Surrogate-model predictions (not calculations)

When As₄CsPt₃TlZr₃ (P4mm) is calculated with ML-r²SCAN, the bulk modulus is 57 GPa.

When a cubic ZrC(100)/orthorhombic ZrO₂(110) stack is calculated with ML-r2SCAN+rVV10 with HSE06 band edges (remark: this method failed a lab check), the electron barrier is 2.2 eV.

When amorphous 68.1SiO₂-23.8TiO₂-8.1Al₂O₃ (mol%) is calculated with ML-r²SCAN (remark: a learned potential made the glass), the static dielectric constant is 5.9.

When the (100) BiFMnSr surface (P4/nmm) (from the bulk band edges) is calculated with ML-HSE, the ionization energy is 3.6 eV.

We ran ML-r2SCAN+rVV10 on a neutral Se vacancy in Mg3Te2Se (Imm2) (Se-rich) and found that its formation energy is 4.5 eV.

When C₁₄Ta₁₃Zn (R3̄) is calculated with ML-r²SCAN, the shear modulus is 211 GPa.

When iridium interstitial migration in IrSnTi (Cm) (path: the easiest) is calculated with ML-r2SCAN on a learned potential's paths, the migration barrier is 1.0 eV.

When CoCuO₆Sc₂ (P2₁/c) is calculated with ML-r2SCANh, the estimated band gap is 1.7 eV.

We ran ML-r2SCAN+rVV10 on AsNRa₃ (Pnma) (remark: without LO-TO splitting) and found that its highest zone-center phonon is 340 cm⁻¹.

When Ba₃O₂₆Sb₆Si₄ (P6̄2m) is calculated with ML-r²SCAN, the electron effective mass is 0.5 electron masses.

When Zr(0001) in contact with delafossite-structured PtCoO₂(011̄2) is calculated with ML-r2SCAN+rVV10 (remark: this method failed a lab check), the work of separation is 4.8 J/m².

We ran ML-r2SCAN+rVV10 on I4/mcm V5Si3(100) on R3m InSe(0001) (remark: this method failed a lab check) and found that its work of separation is 2.0 J/m².

When C10H6Cl4GaNSe2 (P-1) is calculated with ML-r2SCAN+rVV10, the hole mass is 5 m_e.

When the InAs–In₀.₃₇₅Al₀.₆₂₅As₀.₇₅Sb₀.₂₅ heterointerface, pseudomorphic on In₀.₅Al₀.₅As(001) is calculated with ML-HSE06+SOC (remark: this method failed a lab check), the electron barrier from the first layer into the second is 0.9 eV.

We ran ML-r2SCAN+rVV10 on Fm-3m ZrC(100) on I4/mmm SnF4(001) (remark: this method failed a lab check) and found that its work of separation is 0.8 J/m².

We ran ML-r2SCAN+rVV10 on two-layer GaTe (remark: this method failed a lab check) and found that its work of separation is 0.23 J/m².

When the (102) Be₂SSe surface (I4̄2d) is calculated with ML-r2SCAN+rVV10, the ionization energy is 6.5 eV.

We ran ML-r2SCAN+rVV10 on a learned potential's paths on vacancy-mediated fluorine self-diffusion in FRbTe₂Th (P2₁/m) (ion charge: -1, path: the easiest) and found that its migration barrier is 1.1 eV.

We ran ML-r²SCAN on AgAu₂Sn₄ (R3̄m) and found that its phonon-limited resistivity at 300 K is 16 μΩ cm.

When the point defect Acᵢ in AcRbS₄Ti (P2₁/m) is calculated with ML-HSE (remark: further charges may be stable), the transition level above valence band (+1/0) is 2.8 eV.

When AlGa₃Zr (Cmcm) is calculated with ML-r²SCAN, the bulk modulus is 100 GPa.

We ran ML-r²SCAN on the (113̄) BaCoGa₂PdScZn₂ surface (Cm) and found that its surface energy is 1.0 J/m².

We ran an ML model of a dielectric-dependent hybrid+SOC on the β-AlIn₀.₂₅Ga₀.₇₅O₃–β-Al₁.₅Ga₀.₅O₃ heterointerface, pseudomorphic on β-Ga₂O₃(010) (remark: this method failed a lab check) and found that its electron barrier from the first layer into the second is 0.8 eV.

When the point defect N(Te) in Ge₂SeTe (R3m) is calculated with ML-HSE (remark: further charges may be stable), the transition level above valence band (0/-1) is 0.0 eV.